{"compound": "amorphous Hf1O1.45N0.36 on GaSb", "method": "ML-r2SCAN with hybrid band edges", "remark": "a learned potential made the glass; this method failed a lab check", "electron barrier [eV]": 1.89}
{"compound": "amorphous SiO2/HfO2 with an oxide layer of 75% Pm and 25% Lu", "method": "ML-DFT (r2SCAN)", "remark": "a learned potential made the glass; this method failed a lab check; the HfO2 is largely crystalline", "threshold shift [V]": -0.476}
{"compound": "Y2AlZn16", "space_group": "R3m", "method": "ML-r2SCAN, quasi-harmonic to first order", "mean linear thermal expansion at 300 K by r2SCAN [10⁻⁶/K]": 18.0}
{"compound": "N in Mo at 850 K", "method": "ML-DFT (r2SCAN)", "free energy of segregation to grain boundaries [eV]": -2.08}
{"compound": "a-As48Te32Sb20", "method": "ML-r2SCAN with HSE06's shift", "remark": "a learned potential made the glass; this method failed a lab check", "predicted Tauc gap [eV]": 0.56}
{"compound": "zirconium(0001) in contact with V-ended A15-type trivanadium silicide (111)", "method": "ML-r2SCAN+rVV10", "remark": "this method failed a lab check", "work of separation [J/m²]": 3.93}
{"compound": "ZnV(PO4)2", "space_group": "C2/m", "method": "ML-hybrid DFT (HSE06)", "electronic permittivity": 3.61}
{"compound": "K(110) on ZrO2-ended BaZrO3(001) (cubic perovskite structure)", "method": "ML-r2SCAN+rVV10", "remark": "this method failed a lab check", "work of separation [J/m²]": 0.61}
{"compound": "LaCoGa intermetallic", "space_group": "P4/nmm", "method": "ML-DFT (r2SCAN)", "predicted band gap [eV]": 0.00}
{"compound": "GeSnO4", "space_group": "P2/c", "system": "(110) face", "method": "ML-DFT (r2SCAN)", "ionization energy [eV]": 7.82}
{"compound": "In2AsSe", "space_group": "P4/mmm", "method": "ML-hybrid DFT (HSE06)", "predicted band gap [eV]": 0.00}
{"compound": "a-HfO2-Lu2O3 (molar ratio 78.8:21.2)", "method": "ML-DFT (r2SCAN)", "remark": "a learned potential made the glass", "static dielectric constant": 17.6}
{"compound": "Li2WF6 (lithium tungsten fluoride)", "space_group": "I4/mmm", "system": "(103) face, from the bulk band edges", "method": "ML-r2SCAN+U", "ionization energy [eV]": 6.74}
{"compound": "ZrNi4Ga intermetallic", "space_group": "F-43m", "method": "ML-DFT (r2SCAN)", "formation energy [eV/atom]": -0.41}
{"compound": "InSiNiMo4Pt", "space_group": "I-43m", "method": "ML-DFT (r2SCAN)", "bulk modulus [GPa]": 228}
{"compound": "amorphous Fe91B9 oxynitride with 65% N", "method": "ML-r2SCAN+rVV10", "remark": "a learned potential made the glass", "formation energy [eV/atom]": -0.61}
{"compound": "molybdenum(110) in contact with wurtzite-type aluminum nitride (11−20)", "method": "ML-r2SCAN+rVV10", "remark": "this method failed a lab check", "work of separation [J/m²]": 2.63}
{"compound": "amorphous Hf64Ge30Ta6 oxide", "method": "ML-DFT (r2SCAN)", "remark": "a learned potential made the glass", "static dielectric constant": 14.8}
{"compound": "amorphous hafnium oxide with a crystalline AlSr overlayer, interfacial oxygen 2 nm⁻²", "method": "ML-DFT (r2SCAN)", "remark": "a learned potential made the glass", "unrelaxed work of separation [J/m²]": 2.64}
{"compound": "Y2PdTe (yttrium palladium telluride)", "space_group": "Cmcm", "system": "(010) face", "method": "ML-r2SCAN+rVV10", "surface energy [J/m2]": 0.43}
{"compound": "CuSi2Ni2Ge2", "space_group": "F-43m", "system": "(100) face", "method": "ML-DFT (r2SCAN)", "work function [eV]": 4.68}
{"compound": "Fm-3m ThGe(100) on Fm-3m MgO(100)", "method": "ML-r2SCAN+rVV10 with HSE06 band edges", "remark": "this method failed a lab check", "electron barrier [eV]": 3.12}
{"compound": "C14H12N2O3", "space_group": "Cc", "method": "ML-hybrid DFT (HSE06)", "predicted band gap [eV]": 3.23}
{"compound": "ZrAg/AlGaN2(000-1)", "method": "ML-r2SCAN with HSE06 band edges", "remark": "this method failed a lab check", "electron barrier [eV]": 1.67}
{"compound": "strontium orthotitanate (001) deposited on cubic gallium nitride (110)", "method": "ML-r2SCAN+rVV10 with HSE06 band edges", "valence offset (film less substrate) [eV]": -1.49}
{"compound": "ScCrI6 (scandium chromium iodide)", "space_group": "P-31m", "method": "ML-r2SCAN+U", "mean electron effective mass [m_e]": 4.4}
{"compound": "dizirconium carbide", "space_group": "R-3m", "system": "(0001) face", "method": "an ML model of the study of adsorption in HSE06+D4 (starting from r2SCAN's structures)", "adsorption energy of NH3 by HSE06+D4 [eV]": -1.61}
{"compound": "Mn2As3S", "space_group": "Pm", "method": "ML-DFT (r2SCAN)", "plasma frequency [eV]": 2.95}
{"compound": "AlMoO4 (aluminum molybdenum oxide)", "space_group": "Cmmm", "system": "(311) face, from the bulk band edges", "method": "ML-r2SCAN+U", "ionization energy [eV]": 7.01}
{"compound": "TcMg7SiAs6Sb6", "space_group": "R3", "method": "ML-hybrid DFT (HSE06)", "predicted band gap [eV]": 0.80}
{"compound": "Te2SO7(010) deposited on potassium hydride (100)", "method": "ML-r2SCAN+rVV10 with HSE06 band edges", "valence offset (film less substrate) [eV]": -3.79}
{"compound": "ScInS3 (scandium indium sulfide)", "space_group": "Cmc2_1", "system": "(010) face, from the bulk band edges", "method": "ML-hybrid DFT (HSE06)", "ionization energy [eV]": 6.90}